Values estimated by a neural network for materials that may not exist (not first-principles results):

ML-r²SCAN predicts that Fe3Ba2 (space group #43) has a bulk modulus of elasticity of 28 GPa.
ML-r²SCAN predicts that Rh4PtPdBi8Ag2 (space group #129) has a compressional wave velocity of 3.3 km/s.
ML-r²SCAN predicts that SrLaAlIn (space group P4mm) has a volume-normalized absorption cross section of a small nanosphere in water (700–1350 nm) of 5.1 μm²/μm³.
ML-r²SCAN gives Ir6Ti5Zr (space group #113) a DOS spin polarization at EF of 13 %.
ML-r²SCAN gives Pt2Cr (space group #71) an unscreened Drude plasma energy of 4.2 eV.
ML-r²SCAN+rVV10 with HSE06 band edges predicts that the orthorhombic PtGeSe(010)/hexagonal MoSe2(0001) interface has a conduction band offset of PtGeSe with respect to MoSe2 of -0.8 eV.
ML-r²SCAN+rVV10 gives Zr3SnC (space group Pm-3m) a theoretical density of 7.2 g cm⁻³.
ML-r²SCAN shifted to the HSE06 gap predicts that HfPtTeSe6 (space group #1) has a direct absorption onset at α = 10 μm⁻¹ of 1.5 eV.
ML-r²SCAN+rVV10 shifted to the HSE06 gap gives cesium hexachlorostannate (space group #225) a direct absorption onset at α = 10 μm⁻¹ of 5.0 eV.
ML-r²SCAN gives Ca4PtPd3 (space group P4/mmm) a lowest plasmon frequency of 10 eV.
ML-r²SCAN predicts that TiInKO4 (space group #159) has an electron effective mass in the ab plane of 0.6 m_e.
ML-r²SCAN+rVV10 shifted to the HSE06 gap predicts that Ba3SiO7 (space group Cm) has a n (E ∥ c, λ = 589 nm) of 1.8.
ML-r²SCAN gives CuPdNiTi (space group #47) a hyperbolic bandwidth of 0.00 eV.
ML-r²SCAN gives V10Sc6Si2C7Se3 (space group #150) a Js of 0.02 T.
ML-r²SCAN gives AuSr2F7(102) (space group #14) an estimated energy gap at the surface of 2.2 eV.
ML-r²SCAN + spin-orbit coupling predicts that AgScS2 (space group #109) has a spin-orbit-induced spin splitting in the valence band of 0.0 meV.
ML-r²SCAN gives SnNbMo (space group #194) an rms Fermi velocity ⟨v_F²⟩^(1/2) of 4.2 ×10⁵ m/s.
ML-r²SCAN gives potassium hexafluoroniobate (space group #163) a vibrational Helmholtz energy A_vib at 1000 K of -344 meV/atom.
ML-r²SCAN and PBEsol+U gives cobalt gallate (space group #82) a maximum TSM electromechanical coupling k² of 3 %.
ML-r²SCAN gives Ca3ScPS3 (space group P4/mmm) (at 300 K) a phonon thermal diffusivity Dph of 5 mm²/s.
ML-r²SCAN predicts that Al9Ir2Y (space group #141) has an ε2^inter(3 eV) of 18.
ML-r²SCAN+rVV10 predicts that InPrS3 (space group #26) has a theoretical density of 5.2 g cm⁻³.
ML-r²SCAN+rVV10 gives a film of TiAl(101) on YPO4(100) (remark: this method failed a lab check) a Young contact angle θY of 122 °.
ML-r²SCAN gives KU3Co2Ge10Ru5 (space group #11) an E_coh of 5.0 eV atom⁻¹.